Machine-learning estimates, not calculations

Q: What does estimated HSE06 give for Ag on Ga's site next to I on As's site in zinc-blende GaAs (remark: shallow levels aren't counted)?
A: The +1/0 level, VBM-referenced is 0.05 eV.

Q: What does ML-HSE06 give for the nearest-neighbour pair of P occupying one O site and the Te-on-O substitution in α-quartz SiO2 (remark: shallow levels aren't counted)?
A: The thermodynamic charge transition level (+1/0) from the valence band is 3.69 eV.

Task: estimate the ML-predicted HSE06 result for Sn on Hf's site next to interstitial Cr in monoclinic HfO2 (remark: shallow levels aren't counted).
Answer: energy of the +1/0 transition above the valence band top 3.69 eV

Task: estimate the ML-predicted HSE06 result for a complex of P occupying one C site and one Co atom in an interstitial position at nearest-neighbour separation in 4H-SiC (remark: shallow levels aren't counted).
Answer: +1/0 ionization level above the VBM 2.48 eV